Rough figures, taken from calculations and perturbed at random.

The approximate HSE06 number for the metastable transition level below conduction band (-1/-2) of a pair made of Ga incorporated on the Si sublattice and a H interstitial defect in α-quartz silica is about 2.32 eV.
Question: For a pair made of N incorporated on the C sublattice and O incorporated on the C sublattice in 4H-silicon carbide, what is the metastable transition level below conduction band (0/-1) in approximate HSE06? Answer: about -0.3 eV.
Note on a pair made of N incorporated on the O sublattice and an O monovacancy in m-zirconia: metastable transition level below conduction band (+5/+4) with approximate HSE06 is 3.7 eV.
For a pair made of Si incorporated on the Hf sublattice and Ta incorporated on the Hf sublattice in o-hafnium oxide (Pca21, orthorhombic) (remark: some electrons of Si_Hf–Ta_Hf(-4) may be the host's own; the host may rearrange around Si_Hf–Ta_Hf(-4)), the approximate HSE06 metastable transition level below conduction band (-3/-4) is -0.22 eV.
As for a pair made of C incorporated on the O sublattice and N incorporated on the O sublattice in α-quartz silica (remark: C_O–N_O(+3) may not be converged; the host may rearrange around C_O–N_O(+3)), the metastable transition level below conduction band (+3/+2) with approximate HSE06 comes out at 5.6 eV.
